Output of a DFT surrogate (not first-principles results)

ML-r2SCAN, quasi-harmonic to first order run on orthorhombic FeCo4Ni3 in Pmmm finished: average linear CTE at 300 K (r2SCAN) = 11.0 ppm/°C
ML-r2SCAN, quasi-harmonic to first order run on orthorhombic Ba2CaRuSb3 in Cmcm finished: average linear CTE at 300 K (r2SCAN) = 15.1 ppm/°C
ML-r2SCAN+rVV10, quasi-harmonic to first order run on trigonal LiGaP2S6 in P-31c finished: average linear CTE at 300 K (r2SCAN) = 16.6 ppm/°C
ML-r2SCAN, quasi-harmonic to first order run on monoclinic SrAl11Zn2CrPd in C2/m finished: average linear CTE at 300 K (r2SCAN) = 14.8 ppm/°C
ML-r2SCAN, quasi-harmonic to first order run on tetragonal Sc4TiRu5 in P4/mmm finished: average linear CTE at 300 K (r2SCAN) = 8.2 ppm/°C
ML-r2SCAN, quasi-harmonic to first order run on trigonal ScTh2N3 in P-3m1 finished: average linear CTE at 300 K (r2SCAN) = 7.9 ppm/°C
ML-r2SCAN, quasi-harmonic to first order run on monoclinic HfSc3B8 in P2_1/c finished: average linear CTE at 300 K (r2SCAN) = 6.0 ppm/°C
ML-r2SCAN, quasi-harmonic to first order run on hexagonal Hf5C3N2 in P6_3/mmc finished: average linear CTE at 300 K (r2SCAN) = 5.9 ppm/°C
ML-r2SCAN, quasi-harmonic to first order run on ThZr2Co9 in R-3m finished: average linear CTE at 300 K (r2SCAN) = 11.5 ppm/°C
ML-r2SCAN, quasi-harmonic to first order run on monoclinic NiOsSi2 in P2_1 finished: average linear CTE at 300 K (r2SCAN) = 7.3 ppm/°C
ML-r2SCAN, quasi-harmonic to first order run on monoclinic Li3Cr2NpS6 in C2/m finished: average linear CTE at 300 K (r2SCAN) = 18.6 ppm/°C
ML-r2SCAN, quasi-harmonic to first order run on monoclinic VCrGe2 in P2_1 finished: average linear CTE at 300 K (r2SCAN) = 15.5 ppm/°C
ML-r2SCAN, quasi-harmonic to first order run on cubic CoSi4SnPt6 in F-43m finished: average linear CTE at 300 K (r2SCAN) = 8.9 ppm/°C
ML-r2SCAN, quasi-harmonic to first order run on rhombohedral BaSi2O5 in R-3 finished: average linear CTE at 300 K (r2SCAN) = 9.6 ppm/°C
ML-r2SCAN, quasi-harmonic to first order run on trigonal ZnBe5N4 in P-3c1 finished: average linear CTE at 300 K (r2SCAN) = 9.4 ppm/°C
ML-r2SCAN, quasi-harmonic to first order run on rhombohedral CsHf3N4 in R-3m finished: average linear CTE at 300 K (r2SCAN) = 8.8 ppm/°C
ML-r2SCAN meta-GGA run on hexagonal Re2GaC in P6_3/mmc finished: average linear thermal expansion coefficient at 300 K = 6.8 ppm/°C
ML-r2SCAN, quasi-harmonic to first order run on hexagonal ordered La2Gd2Mg1.5Zn1.5O9 in P-62c finished: average linear CTE at 300 K (r2SCAN) = 9.3 ppm/°C
ML-r2SCAN meta-GGA run on monoclinic Li2ZnGeS4 in C2/c finished: average linear thermal expansion coefficient at 300 K = 13.0 ppm/°C
ML-r2SCAN meta-GGA run on cubic ordered MnAl0.25Ga0.75Ru2 in Fm-3m finished: average linear thermal expansion coefficient at 300 K = 8.6 ppm/°C
ML-r2SCAN, quasi-harmonic to first order run on orthorhombic HfAu2 in Pccn finished: average linear CTE at 300 K (r2SCAN) = 11.4 ppm/°C
ML-r2SCAN, quasi-harmonic to first order run on tetragonal HoNiSb2 in P4/nmm finished: average linear CTE at 300 K (r2SCAN) = 14.8 ppm/°C
ML-r2SCAN meta-GGA run on tetragonal MoP in I4_1/amd finished: average linear thermal expansion coefficient at 300 K = 6.5 ppm/°C
ML-r2SCAN meta-GGA run on triclinic TlBeScS3 in P-1 finished: average linear thermal expansion coefficient at 300 K = 16.6 ppm/°C